crystal & symmetry & method & estimated energy band gap [eV] \\
\hline
K3LiCo4O8 & Cmcm & ML-DD-r2SCANH with spin-orbit coupling & 3.60 \\